| formula | symmetry | system | method | formation energy [eV] |
|---|---|---|---|---|
| cubic AgBa7Sc4Ta4O24 | No. 215 | neutral missing oxygen atom (v_O), O-rich conditions | ML-r²SCAN | 1.59 |
| tetragonal Ga2CoTe3 | No. 85 | neutral missing cobalt atom (v_Co), Co-rich conditions | ML-r2SCAN+rVV10 | 0.43 |
| trigonal LiTi3Mg2Au3As6 | No. 157 | neutral missing titanium atom (v_Ti), Ti-rich conditions | ML-r²SCAN | 2.56 |
| tetragonal NiPd3Te | No. 139 | neutral missing tellurium atom (v_Te), Te-rich conditions | ML-r²SCAN | 2.24 |
| tetragonal NaSm2Pr5N8 | No. 139 | neutral missing nitrogen atom (v_N), N-rich conditions | ML-r²SCAN | -0.34 |
| Th2CuPd3 | P6/mmm | neutral Cu vacancy, Cu-rich | ML-r²SCAN | 0.88 |
| orthorhombic CuZrO3 | No. 51 | neutral missing copper atom (v_Cu), Cu-rich conditions | ML-r2SCAN+rVV10 | 2.41 |
| Ba4Ta2O9 | P63/m | neutral O vacancy, O-rich | ML-r²SCAN | 6.15 |
| hexagonal Ti2Ni3Rh3 | No. 194 | neutral missing nickel atom (v_Ni), Ni-rich conditions | ML-r²SCAN | 1.91 |
| tetragonal Ca2ZnGe2OS6 | No. 113 | neutral missing zinc atom (v_Zn), Zn-rich conditions | ML-r²SCAN | 4.07 |
| NbSbO5 | Pnna | neutral O vacancy, O-rich | ML-r²SCAN | 2.88 |
| orthorhombic LaNb8O14 | No. 55 | neutral missing oxygen atom (v_O), O-rich conditions | ML-r²SCAN | 5.22 |
| cubic Ba2AuP | No. 225 | neutral missing gold atom (v_Au), Au-rich conditions | ML-r2SCAN+rVV10 | 0.85 |
| rhombohedral Be2SnO4 | No. 148 | neutral missing oxygen atom (v_O), O-rich conditions | ML-r²SCAN | 4.11 |
| orthorhombic FeGa2Al | No. 65 | neutral missing iron atom (v_Fe), Fe-rich conditions | ML-r²SCAN | 1.66 |
| triclinic CuGe10 | No. 2 | neutral missing copper atom (v_Cu), Cu-rich conditions | ML-r2SCAN+rVV10 | 0.91 |
| triclinic HfCoPoO5 | No. 1 | neutral missing oxygen atom (v_O), O-rich conditions | ML-r2SCAN+U | 3.10 |
| orthorhombic Dy5As4S | No. 71 | neutral missing sulfur atom (v_S), S-rich conditions | ML-r²SCAN | 5.16 |
| triclinic MgMo2O7 | No. 2 | neutral missing oxygen atom (v_O), O-rich conditions | ML-r²SCAN | 3.72 |
| orthorhombic CuTh2Mg3 | No. 71 | neutral missing magnesium atom (v_Mg), Mg-rich conditions | ML-r²SCAN | 1.28 |
| TiCr2AlC2 | P63/mmc | neutral Al vacancy, Al-rich | ML-r²SCAN | 2.70 |
| monoclinic Y2CoTi2N5 | No. 15 | neutral missing nitrogen atom (v_N), N-rich conditions | ML-r²SCAN | 1.96 |
| rhombohedral Sr2CaB6O12 | No. 148 | neutral missing strontium atom (v_Sr), Sr-rich conditions | ML-r²SCAN | 11.77 |
| Ti9S2 | I41/amd | neutral S vacancy, S-rich | ML-r²SCAN | 4.68 |
| cubic ZrMn4Sn | No. 216 | neutral missing tin atom (v_Sn), Sn-rich conditions | ML-r²SCAN | 2.30 |
| monoclinic La2MgCuO6 | No. 14 | neutral missing copper atom (v_Cu), Cu-rich conditions | ML-r²SCAN | 4.85 |
| rhombohedral ordered Mg0.8Hg0.2S | No. 160 | neutral missing magnesium atom (v_Mg), Mg-rich conditions | ML-r²SCAN | 5.44 |
| monoclinic ordered RhGe0.25Si1.75 | No. 13 | neutral missing germanium atom (v_Ge), Ge-rich conditions | ML-r²SCAN | 1.28 |
| tetragonal GaSrAs | No. 107 | neutral missing arsenic atom (v_As), As-rich conditions | ML-r²SCAN | 2.27 |
| hexagonal UIrGa | No. 189 | neutral missing uranium atom (v_U), U-rich conditions | ML-r²SCAN | 3.16 |
| hexagonal Sr2PdPtN4 | No. 187 | neutral missing nitrogen atom (v_N), N-rich conditions | ML-r²SCAN | 0.15 |
| Ca3BiSe6 | R-3 | neutral Bi vacancy, Bi-rich | ML-r²SCAN | 2.92 |